Estimates, from a fitted model

For each compound: ML-estimated shear modulus G [GPa]; ML-estimated Debye temperature [K]; ML-estimated average atomic volume [Å³]; ML-estimated thermal conductivity [W m⁻¹ K⁻¹]; ML-estimated bulk modulus [GPa]
CuCdLuSe₃ (F4̄3m) 21.4, 192, 24, 1.06, 56
Zr₃Ti₂N₄ 132, 589, 12.3, 23.4, 220
YI₃O₉ 23.1, 259, 15.1, 1.30, 46
K₀.₉Ca₀.₀₃₂Al₀.₉₆₈Co₀.₁Si₂O₆ 47.2, 575, 13.0, 3.55, 77
GdGe₂C₂ 59, 355, 15.2, 15.5, 110
SrMg(SiO₃)₂ 67, 592, 11.6, 4.24, 100
MoSeTa 49.5, 252, 17.9, 9.6, 90
Sn₃Cl 13.2, 171, 28, 17.4, 38
Sm2SrCr2O7 97, 510, 12.1, 2.68, 170
Mn₂Lu₃V₃H₃O₁₄ 51, 402, 11.0, 1.78, 120
Mn₀.₈₅Cr₀.₁₅ (I4̄3m) 69, 423, 12.7, 6.3, 110
Si₂N₁.₉Cl₀.₁O 86, 804, 12.4, 22.7, 130
Cd2TiZrN4 73, 435, 12.7, 3.76, 160
Hf₂RhNi₄As₄ 59, 304, 14.4, 4.34, 160
Co₂Pt 89, 351, 12.6, 80, 220
zinc dihydride (ZnH₂) 15.6, 326, 11.1, 5.01, 23